| compound | symmetry | theory | estimated VBM–CBM gap [eV] |
|---|---|---|---|
| ZnAg6Mg2 | P42/mnm | ML-LDA | 0.00 |
| Cu3Nb2Np7Br21O15 | C2 | ML-r2SCAN+rVV10 | 0.46 |